Surrogate-model predictions

ML-r2SCAN+rVV10 run on Fm-3m ZrB12(110) on Fd-3m Ca2Nb2O7(110) (remark: this method failed a lab check: work of separation) finished: work of separation = 1.46 J/m²